triclinic Cs11VI2Br14 [P1] / ML-r2SCAN+rVV10 / formation energy -1.7 eV per atom
monoclinic Ag2ZnGeS2Se2 [C2], neutral Ag vacancy defect (Vac_{Ag}), Ag-rich growth conditions / ML-r2SCAN+rVV10 / formation energy 0.5 eV
orthorhombic Sr2CoAu [Pccn] / ML-r²SCAN / plasma frequency 1.8 eV
hexagonal TaNbCoRu [P-6m2] / ML-r²SCAN / resistivity at 300 K 57 μΩ cm
crystalline Ti3HfN4 gate on a-Al2O3 / ML-r²SCAN (remark: a learned potential made the glass) / unrelaxed work of separation 1.4 J/m²
CrB2 on top of SiGe(100) / ML-r2SCAN with HSE06 band edges (remark: this method failed a lab check) / electron barrier 0.7 eV
monoclinic Na2ZrSe2S [C2/m], Zr vacancy defect (Vac_{Zr}), defect formation energy minimized over growth conditions / ML-r2SCAN+rVV10 with HSE06 band edges (remark: further charges may be stable) / formation energy with Fermi level in mid gap 2.3 eV
tetragonal LaSnAs [P4/nmm] / ML-r²SCAN / plasma frequency 4.6 eV